# Learned estimates of DFT results (not first-principles results)

1. MgN2O6 (C2/m), neutral O vacancy, O-rich: ML-r2SCAN formation energy 1.2 eV
2. Th2Y7C3N3F6 (Cm): ML-PBEsol electron-phonon resistivity at 300 K 37 micro-ohm cm
3. intermetallic Ca2Zn2Ti (Immm), (0 0 1) surface: ML-r2SCAN work function Φ 2.3 eV
4. Sr2OSe (Pmmn): ML-HSE06 electronic dielectric constant 4.1